compound & symmetry & functional & remark & result \\
\hline
BeIn$_4$S$_7$ & No. 8 & ML-r2SCAN+rVV10 & - & predicted volume deformation potential of the minimum direct band gap -1.72 eV \\
Y$_9$Mg$_2$Al$_2$FeN$_3$ & No. 227 & ML-r2SCAN & - & atomization energy per atom 4.71 eV atom⁻¹ \\
C$_3$H$_{10}$BF$_4$Rh & No. 11 & ML-r2SCAN+rVV10 shifted to the HSE06 gap & - & energy at which direct absorption first reaches 1 per micrometre 4.48 eV \\
Ba$_3$ZrTi$_2$O$_9$ & No. 194 & ML-r2SCAN & - & atomization energy per atom 6.59 eV atom⁻¹ \\
melt-quenched amorphous ZrO$_2$–SiO$_2$–Nb$_2$O$_5$ (49.2 mol% ZrO$_2$, 43.9 mol% SiO$_2$, 7 mol% Nb$_2$O$_5$) & - & ML-r2SCAN with HSE06's shift & a learned potential made the glass; this method failed a lab check & n at 633 nm 1.891 \\
Cu16Ra7FeO32 & I-4 & ML-r2SCAN+U & - & net magnetization 0.070 μB per atom \\
MgAg$_6$Ge$_4$S$_{12}$ & No. 5 & ML-r2SCAN & - & electron-polaron binding energy E$_b$ 16 meV \\
CaPd$_4$Pt & No. 65 & ML-r2SCAN & - & spectral width of the hyperbolic regime 0.000 eV \\
Tl$_2$Ag$_5$O$_6$ & No. 87 & ML-r2SCAN & - & maximum plasma energy ħω_p 2.40 eV \\
Ta3MnRu4 & P4/mmm & ML-r2SCAN & - & product of resistivity and electron mean free path along the most favourable axis 14.4 ×10⁻¹⁶ Ω m² \\
Zr8Bi2Te2C3 & I4/mmm & ML-r2SCAN+rVV10 & - & interband ε$_2$ at 0.75 eV 35.8 \\
LiBCl3 & P21/m & ML-r2SCAN + SOC & - & valence-band spin-splitting coefficient α 0.0000 eV Å \\
Y$_2$Cu$_2$O$_2$SeS & No. 99 & ML-r2SCAN & - & maximum phonon gap 35 1/cm \\
Co$_4$CuRh$_2$Au$_2$ & No. 6 & ML-r2SCAN & - & net magnetization 1.059 μB per atom \\
FeTl$_3$Br$_3$ & No. 11 & ML-r2SCAN+rVV10 & - & largest atomic magnetic moment 3.22 μ_B \\
BaPd6V & P4/mmm & ML-r2SCAN & - & spin-orbit-corrected formation energy per atom -0.35 eV atom⁻¹ \\